Estimated by a model fitted to DFT

| Compound | Functional | Remark | Work of separation [J/m²] |
|---|---|---|---|
| Fm-3m Co(111) on I4/m Nb5Se4(110) | ML-predicted r2SCAN+rVV10 | - | 2.25 |
| Cmcm ZrSi2(010) on Fd-3m MgCu2(100) | ML-predicted r2SCAN+rVV10 | - | 2.85 |
| tetragonal MoO$_2$ (001)/rhombohedral NaInS$_2$ (10$\bar{1}$4) interface | ML-predicted r2SCAN+rVV10 | this method failed a lab check: work of separation | 0.77 |
| C2/m Ni3Sn4(100) on Pm-3m PdCu3(100) | ML-predicted r2SCAN+rVV10 | - | 2.86 |
| orthorhombic PdSi (111)/tetragonal TiAl$_3$ (001) interface | ML-predicted r2SCAN+rVV10 | - | 3.37 |
| cubic YSb (100)/tetragonal Mo$_5$Si$_3$ (100) interface | ML-predicted r2SCAN+rVV10 | - | 2.37 |
| delafossite PtCoO$_2$ (0001)/trigonal PtS$_2$ (0001) interface | ML-predicted r2SCAN+rVV10 | this method failed a lab check: work of separation | 2.72 |
| P63/mmc ZrNi3(10-11) on P63/mmc Ti2AlC(0001) | ML-predicted r2SCAN+rVV10 | - | 5.09 |
| C15 MgCu$_2$ (111)/rhombohedral KErTe$_2$ (10$\bar{1}$4) interface | ML-predicted r2SCAN+rVV10 | this method failed a lab check: work of separation | 1.2 |
| cubic HfC (100)/rhombohedral BaNiF$_6$ (11$\bar{2}$0) interface | ML-predicted r2SCAN+rVV10 | this method failed a lab check: work of separation | 2.32 |
| cubic VN (100)/hexagonal Sr (10$\bar{1}$1) interface | ML-predicted r2SCAN+rVV10 | - | 1.17 |
| hexagonal MnSb (10$\bar{1}$1)/monoclinic MgV$_2$O$_6$ (001) interface | ML-predicted r2SCAN+rVV10 | this method failed a lab check: work of separation | 0.94 |
| Na (110) bonded to α-MoB-structured WB (110) | ML-predicted r2SCAN+rVV10 | this method has passed no lab check, and failed one on pairs that react | 1.49 |
| Cu$_3$Au (111) bonded to Ti-terminated aluminium diboride-structured TiB$_2$ (0001) | ML-predicted r2SCAN+rVV10 | this method has passed no lab check, and failed one on pairs that react | 4.24 |
| anti-ThCr2Si2-type Gd$_2$BiO$_2$ (001)/hexagonal Sc$_5$Si$_3$ (10$\bar{1}$0) interface | ML-predicted r2SCAN+rVV10 | - | 2.25 |
| Y (0001) bonded to zircon-structured ScPO$_4$ (100) | ML-predicted r2SCAN+rVV10 | this method failed a lab check: a work of adhesion's change between two substrates | 1.44 |
| monoclinic YTaO$_4$ (010)/cubic SrO (100) interface | ML-predicted r2SCAN+rVV10 | - | 0.5 |
| tetragonal SrNb$_4$O$_6$ (001)/tetragonal BaO$_2$ (001) interface | ML-predicted r2SCAN+rVV10 | this method failed a lab check: work of separation | 1.09 |
| rhombohedral Y$_2$C (10$\bar{1}$4)/α-GaGeTe (0001) interface | ML-predicted r2SCAN+rVV10 | this method failed a lab check: work of separation | 1.15 |
| fcc Au (100)/hexagonal PtSn (10$\bar{1}$0) interface | ML-predicted r2SCAN+rVV10 | - | 1.94 |
| hexagonal Zr (0001)/orthorhombic BaAg$_2$ (011) interface | ML-predicted r2SCAN+rVV10 | - | 1.8 |
| kagome CoSn (0001)/bcc Mo (111) interface | ML-predicted r2SCAN+rVV10 | - | 4.44 |
| Fm-3m NdS(100) on I4/mmm Hf3Te2(001) | ML-predicted r2SCAN+rVV10 | - | 0.54 |
| I-42d MgGeAs2(001) on I4/mmm SnF4(001) | ML-predicted r2SCAN+rVV10 | - | 0.71 |
| monoclinic MgV$_2$O$_6$ (10$\bar{1}$)/β-NaN$_3$ (11$\bar{2}$0) interface | ML-predicted r2SCAN+rVV10 | - | 0.55 |
| β-Mo$_2$N (101)/orthorhombic As$_2$O$_5$ (100) interface | ML-predicted r2SCAN+rVV10 | this method failed a lab check: work of separation | 4.21 |
| P42/mnm RuO2(110) on Fd-3m YRh2(111) | ML-predicted r2SCAN+rVV10 | - | 3.7 |
| orthorhombic VB (111)/cubic V$_3$Ge (111) interface | ML-predicted r2SCAN+rVV10 | - | 4.63 |
| hexagonal MoC (10$\bar{1}$0)/cubic Nb$_3$Pt (110) interface | ML-predicted r2SCAN+rVV10 | - | 5.57 |
| orthorhombic CaSc$_2$O$_4$ (100)/hexagonal MoTe$_2$ (0001) interface | ML-predicted r2SCAN+rVV10 | - | 0.37 |
| cubic ZrN (100)/fcc Cu (110) interface | ML-predicted r2SCAN+rVV10 | - | 2.18 |
| P63/mmc ZrNi3(0001) on Cmcm CaAg(010) | ML-predicted r2SCAN+rVV10 | - | 2.36 |